Estimates from a network trained on simulations for known or invented materials:

monoclinic CoS3O9 (Cc, monoclinic); ML-r2SCAN+U; ΔE to next VB (same spin): 0.006 eV